Estimated by a model fitted to DFT

formula; symmetry; case; theory; result
wurtzite GaN; -; Ti-on-Ga substitution and Y occupying one Ga site side by side; ML-estimated HSE06; energy gain upon Ti_Ga(0) + Y_Ga(0) → Ti_Ga–Y_Ga(0) 0.14 eV
diamond-cubic Ge; Fd-3m; nearest-neighbour pair of Bi at a site normally held by Ge and a single Cr interstitial; ML-predicted HSE06; binding energy for E_F pinned at mid-gap -0.14 eV
sphalerite-type CdTe; -; complex of Cl at the Te position and an interstitial vanadium atom; ML-estimated HSE; binding energy (positive if they attract) (between neutral defects) 0.39 eV
monoclinic HfO2; -; Sc substituting for Hf directly beside the Si-on-O substitution; ML-predicted HSE06; binding energy of the +5 complex 2.03 eV
β-Si3N4; -; single Zn atom replacing Si directly beside Al occupying one Si site; ML-estimated HSE06; binding energy (positive if they attract) (Al_Si(0) + Zn_Si(0) + h⁺ → Al_Si–Zn_Si(+1)) 0.4 eV
diamond cubic Si; Fd-3m; C on Si's site next to interstitial vanadium (V, which isn't a vacancy); surrogate DFT-HSE06; binding energy Eb (neutral defects, energy cost of separating the pair) 0.26 eV
β-Ga2O3; -; Lu_Ga substitutional defect next to C occupying one O site; ML-predicted HSE06; reaction energy gain for C_O(-2) + Lu_Ga(0) → C_O–Lu_Ga(-2) -0.6 eV
zinc-blende InP; -; Mn interstitial beside Se in place of one P atom; ML-estimated HSE06; binding energy at E_F = mid-gap -0.28 eV
anatase TiO2; I41/amd; one Be atom in place of a host Ti atom as a nearest neighbour of the Ti monovacancy; surrogate HSE06; energy released by the reaction Be_Ti(-2) + v_Ti(-4) → Be_Ti–v_Ti(-6) -0.39 eV
HfZrO4; Pc; S_O-Na_i pair, an ordered alloy; ML-predicted HSE06; energy gain upon S_O(+6) + Na_i(+1) → S_O–Na_i(+7) -0.69 eV
zinc-blende GaAs; -; I on As's site next to O on As's site; surrogate HSE06; neutral complex dissociation energy 1.48 eV
diamond; -; nearest-neighbour pair of the Cr_i defect and an interstitial K atom; estimated HSE06; binding energy in the neutral charge state 3 eV
bulk 2H-MoS2; -; Re at a site normally held by Mo as a nearest neighbour of one C atom in place of a host Mo atom; estimated HSE06; fixed-charge binding energy for C_Mo(-1) + Re_Mo(+1) → C_Mo–Re_Mo(0) 0.49 eV
quartz (SiO2); P3221; first-neighbour pair formed by Mg at a site normally held by Si and Ca on the Si sublattice; ML-HSE06; binding energy (positive if they attract) (Fermi level at the conduction band's bottom) -2.49 eV
rhombohedral LaAlO3; R-3c; Mg at a La site beside Be in place of one Al atom; ML-HSE06; binding energy of the complex formed via Be_Al(+1) + Mg_La(-1) → Be_Al–Mg_La(0) 0.64 eV
h-boron nitride; -; Nb substitutional on B complexed with an interstitial vanadium atom; estimated hybrid DFT (HSE06); pairing energy for Nb_B′ + vanadium_i^× -> (Nb_B–vanadium_i)′ (positive if bound) 3.73 eV
SiGe, ordered as zinc blende (the real alloy is random); -; single Fe interstitial paired with the V_Si defect at nearest-neighbour distance; estimated HSE06; binding energy (positive if they attract) (between neutral defects) 1.5 eV
monoclinic ZrO2; P21/c; Lu_Zr substitution paired with a Cr_i interstitial; ML-estimated HSE06; binding energy evaluated at the conduction band's bottom 0.01 eV
zinc-blende GaSb; -; nearest-neighbour pair of Cl occupying one Sb site and Zn substituting for Ga; estimated HSE06; pair binding energy at total charge -1 0.43 eV
cubic Sc2O3; -; 1NN complex of a single W atom replacing Sc with one Mo atom in place of a host Sc atom; ML-predicted HSE06; binding energy (positive if they attract) (Mo_Sc(-1) + W_Sc(0) → Mo_Sc–W_Sc(-1)) 0.93 eV
rock-salt MgO; -; Al_Mg-Be_Mg complex; estimated HSE06; binding energy (positive if they attract) (between neutral defects) 0.8 eV
CuAu-I ordered InGaAs2; P-4m2; one C atom in place of a host In atom immediately neighbouring one Y atom in place of a host In atom, an ordered alloy; ML-estimated HSE06; complex binding energy with E_F at mid-gap 0.24 eV
sapphire (Al2O3); -; interstitial Mn beside Zn substituting for Al; estimated HSE06; binding energy (positive if they attract) (Zn_Al(0) + Mn_i(+3) → Zn_Al–Mn_i(+3)) 1.77 eV
bixbyite Y2O3; -; nearest-neighbor pair of a vacancy on the oxygen site and antimony in place of one yttrium atom; ML-predicted HSE06; binding energy for all-neutral constituents 1.29 eV
rutile GeO2; -; C atom at an interstitial site beside Ta on the Ge site; ML-estimated HSE06; binding energy, neutral complex from neutral partners 0.74 eV
wurtzite ZnO; -; Ga on Zn's site next to La on Zn's site; surrogate HSE06; binding energy (positive if they attract) (Fermi level at mid-gap) -0.39 eV
4H-SiC; -; Al on Si's site next to F on C's site; ML-HSE06; binding energy evaluated at mid-gap 1.39 eV
litharge-type SnO; -; Al on Sn's site next to S on O's site; estimated HSE06; pair binding energy at total charge +1 0.16 eV
InGaZnO4; P2/m; S on O's site next to a vacancy of Zn, an ordered alloy; ML-HSE06; binding energy (positive if they attract) (S_O(0) + v_Zn(0) → S_O–v_Zn(0)) 2.92 eV
bixbyite In2O3; Ia-3; nearest-neighbor pair of a Co_i interstitial and substitutional nitrogen on the oxygen sublattice; surrogate HSE06; stabilization energy of the pair in N_O(-1) + Co_i(+2) → N_O–Co_i(+1) 1.34 eV
ceria (CeO2); -; vacancy of O next to interstitial H; surrogate HSE06; binding energy (positive if they attract) (v_O(0) + H_i(+1) → v_O–H_i(+1)) 1.35 eV
cubic BAs; F-43m; complex of calcium replacing a boron atom and selenium substituting for arsenic; ML-predicted HSE06; stabilization energy of the pair in Ca_B(-1) + Se_As(+1) → Ca_B–Se_As(0) 1.22 eV